The (102) surface of BeAl2SnN4 [I-42m] was studied in ML-r2SCAN, where its ionization potential (IP) equals 5.3 eV.
The (100) surface of Cd2AlO2N [Cmc2_1] was studied in ML-r2SCAN+rVV10, where its ionization potential (IP) equals 5.2 eV.